Neural-network predictions

Calculations on BaGaIn4 (space group Cmcm) with ML-DFT (r2SCAN) yield an estimated E_g of 0.00 eV. With ML-r²SCAN+rVV10, we obtain for a film of cobalt aluminide (110) on Zr-ended strontium zirconate (010) (remark: this method failed a lab check) a work of separation of 1.37 J/m^2. Calculations on O6SSeSi (space group P21/c) with ML-hybrid DFT (HSE06) yield an estimated E_g of 6.22 eV. With ML-r²SCAN+rVV10, we obtain for amorphous Si20Sn38Se42 (remark: a learned potential made the glass) a Young modulus of 29.0 GPa. Calculations on SrO2 (space group P21/c) with ML-DFT (r2SCAN) yield a r2SCAN electronic dielectric constant of 3.01. With ML-hybrid DFT (HSE06), we obtain for La2InCoO6 (space group R-3) an optical permittivity ε_opt of 4.96. With ML-r²SCAN+rVV10, we obtain for HfIr3(111) (Pm-3m) covered by Pd7Se4(100) (P21212) (remark: this method failed a lab check) a work of separation of 3.37 J/m^2. Calculations on amorphous Ge46B43Si11 oxide with ML-r²SCAN with HSE06's shift (remark: a learned potential made the glass; this method failed a lab check) yield an estimated Tauc gap of 5.80 eV. Calculations on Cl4F2K2Ti (space group C2/m) with ML-r²SCAN+rVV10 yield an average electron effective mass of 4.4 m_0. Calculations on antisite S on the Sr sublattice (S_Sr) in S4SiSnSr (space group P21/m) (under the most favorable growth conditions for the defect) with ML-r²SCAN+rVV10 with HSE06 band edges (remark: further charges may be stable) yield a formation energy with the Fermi level at midgap of 1.32 eV. With ML-GW (G0W0@r²SCAN), we obtain for K4Na6V3Cd4Cu3Te18 (space group P-1) an estimated E_g of 1.20 eV. With ML-r²SCAN+rVV10, we obtain for a-P14.8Hf10La7.4O67.9 (remark: a learned potential made the glass) a ΔE_f of -3.20 eV atom⁻¹.